Estimated by a model fitted to DFT

ML-HSE06 gives Bi on the C site next to an interstitial vanadium atom in 4H-SiC (remark: shallow levels aren't counted) a transition level above valence band (+3/+2) of 0.88 eV.